Estimated by a model fitted to DFT

Im-3m Ta(110) on P-3m1 PdTe2(0001)
functional: ML-predicted r2SCAN+rVV10
work per unit area to separate the interface into two free surfaces: 2.63 J m-2

hexagonal V$_{2}$AlC(0001)/orthorhombic BaZnF$_{4}$(110) interface
functional: ML-predicted r2SCAN+rVV10
remark: this method failed a lab check: work of separation
work per unit area to separate the interface into two free surfaces: 1.67 J m-2

P42/mnm IrO2(100) on Fm-3m TaC(100)
functional: ML-predicted r2SCAN+rVV10
work per unit area to separate the interface into two free surfaces: 3 J m-2

Zr(0001)/Ti$_{5}$Si$_{3}$(10−10) (Mn5Si3 type) interface
functional: ML-predicted r2SCAN+rVV10
remark: this method has passed no lab check, and failed one on pairs that react
reversible work per unit area to separate the interface into two free surfaces: 3.82 J m-2

cubic ZrRh$_{3}$(110)/body-centered cubic Nb(110) interface
functional: ML-predicted r2SCAN+rVV10
work per unit area to separate the interface into two free surfaces: 5.07 J m-2

MAX-phase Zr$_{2}$InN(0001)/hexagonal Zr$_{5}$Al$_{3}$C(0001) interface
functional: ML-predicted r2SCAN+rVV10
work per unit area to separate the interface into two free surfaces: 3.51 J m-2

body-centered cubic Mo(111)/hexagonal Ti(10-10) interface
functional: ML-predicted r2SCAN+rVV10
work per unit area to separate the interface into two free surfaces: 5.4 J m-2

cubic TiRu(100)/rhombohedral ZrCl$_{2}$(0001) interface
functional: ML-predicted r2SCAN+rVV10
remark: this method failed a lab check: work of separation
work per unit area to separate the interface into two free surfaces: 0.65 J m-2